# A fitted model's guesses for possibly hypothetical materials (not calculations)

Calculations on MnIr2Al3 (space group #164) with ML-r2SCAN yield a volume of 13.7 Å³/atom.
With ML-r²SCAN+U, we obtain for Zn2NiTeO6 (space group Cm) a volume of 11.3 Å³/atom.
With ML-r2SCAN, we obtain for ordered Sr0.25Ca0.75RuO3 (space group #6) a volume of 11.5 Å³/atom.
With ML-r2SCAN, we obtain for La3YMg2Zn2Au5 (space group P222) a volume of 23.0 Å³/atom.
With ML-r2SCAN, we obtain for Th2TcAu (space group #225) a volume of 23.8 Å³/atom.
Calculations on Mg2RuIr5B2 (space group #127) with ML-r2SCAN yield a volume of 13.0 Å³/atom.
With ML-r2SCAN, we obtain for ScP (space group #194) a volume of 19.4 Å³/atom.
With ML-r²SCAN+rVV10, we obtain for BaLa3SiBi10 (space group P-3m1) a volume of 33.1 Å³/atom.
With ML-r2SCAN, we obtain for Ni3CrO7 (space group #2) a volume of 9.63 Å³/atom.
Calculations on Zn3Ag2Ge4 (space group I4/mcm) with ML-r2SCAN yield a volume of 18.0 Å³/atom.
Calculations on La4YMg (space group #123) with ML-r2SCAN yield a volume of 35.3 Å³/atom.
Calculations on TiP4W (space group #187) with ML-r2SCAN yield a volume of 15.3 Å³/atom.
With ML-r2SCAN, we obtain for SrMg2MoN4 (space group Pmn21) a volume of 14.6 Å³/atom.
Calculations on Sr5Ir2Sn (space group I4/mcm) with ML-r2SCAN yield a volume of 32.2 Å³/atom.
With ML-r2SCAN, we obtain for Y6Cu8Au (space group #225) a volume of 19.6 Å³/atom.
Calculations on Mg2Si5C5H4 (space group P3m1) with ML-r²SCAN+rVV10 yield a volume of 10.4 Å³/atom.